Rough figures, taken from calculations and perturbed at random.

Checked the approximate r²SCAN valence-band edge of In0.5Al0.5As above that of In0.5Ga0.5As for the In0.5Al0.5As/In0.5Ga0.5As(001) interface and got -0.29 eV.
With the approximate r2SCAN (VASP, relaxed) functional, the E_seg (bulk → site) for the arsenic dopant replacing silicon at site 3 of atomic plane 2 (coordinated by 4 Si) at the interface between silicon and amorphous Ti0.33Si0.67, sample 1 works out to -0.57 eV.
According to approximate PBE0, the (2+/0) CTL above the VBM for C on Si's site next to a vacancy of O in α-quartz SiO2 (P3221) (remark: C_Si–v_O(+2) may not be converged; C_Si–v_O(0) may not be converged; C_Si–v_O(0) has rearranged away from the named sites) equals 4.35 eV.
Modelling La on Zr's site next to Y on Zr's site in HfZrO4 (Pc, an ordered alloy) with approximate HSE06, one finds that the association energy (positive if bound) for neutral defects is about 0.69 eV.
When Mg substituting for Ge or Si at the Ge/Si(001) heterointerface (0.84×10¹⁴ atoms/cm²) is treated with approximate r²SCAN, the ΔE_seg (bulk Si → interface) is about -1.0 eV.
In approximate r2SCAN+rVV10 with HSE06 band edges, the valence-band edge of HfSeS above that of WSTe associated with a WSTe/HfSeS heterobilayer (remark: unreliable, as it has next to no gap; this method failed a lab check: barrier for holes) is -1.19 eV.
Entry for a defect pair of arsenic on a lattice site and antimony on a lattice site (AsGe–SbGe) in Ge-I: approximate r²SCAN relative energy of the most stable configuration found at 4.01 Å separation (q = +2, closest pair set to zero) = about 0.0 eV.
The value we adopt for the approximate HSE06 (1-/2-) CTL below the CBM of a sulfur–tungsten divacancy (VS–VW) in 2H-WS2 (P6_3/mmc) (remark: a lower state of v_S–v_W(-1) may be missing) is about 0.07 eV.
Our approximate HSE06 estimate of the (0/2-) CTL above the VBM for a defect pair of substitutional calcium on the aluminum site and substitutional silicon on the aluminum site (CaAl–SiAl) in corundum (Al2O3) is about 6.74 eV.
The short answer is that the approximate r²SCAN Em (3D) for interstitial titanium (Ti_{i}) diffusion in bixbyite Sc2O3 (q = +2, unpaired electrons: 2) is about 1.8 eV.
In the approximate HSE06 description of Al_Ge or Al_Si at the Si0.5Ge0.5/Ge(001) heterointerface (1.55×10¹⁴ atoms/cm²) (remark: the alloy is an ordered stand-in), the relative solute energy in bulk Si0.5Ge0.5 (solute in bulk Ge taken as zero) is 0.11 eV.
Approximate HSE06 with spin–orbit coupling puts the E_seg (bulk → site) for the B-doped a-Ti0.50Si0.50/Si contact (wide-cell sample 1, dopant on Si site 1 in plane 4, with 4 Si neighbors) at -0.80 eV.
Our approximate r²SCAN estimate of the unrelaxed interfacial separation energy per unit area for NiPd on amorphous Al2O3 (remark: a learned potential made the glass) is 1.71 J m-2.
At the approximate HSE06 level, the (1-/2-) CTL above the VBM for a defect pair of substitutional boron on the silicon site and a fluorine interstitial defect (B_{Si}–F_{i}) in alpha-quartz SiO2 (remark: B_Si–F_i(-2) is lower with its parts further apart; B_Si–F_i can rearrange into a lower defect) is 4.02 eV.
For a PtSTe/SnS heterobilayer, the approximate r2SCAN+rVV10 with HSE06 band edges conduction-band edge of PtSTe above that of SnS is about -0.60 eV.
We report the approximate r2SCAN (VASP, unrelaxed, k points: 2) E_seg (bulk → site) for the phosphorus dopant replacing silicon at site 1 of atomic plane 5 (coordinated by 4 Si) at the interface between silicon and amorphous Ti0.50Si0.50, sample 17 as about -0.20 eV.
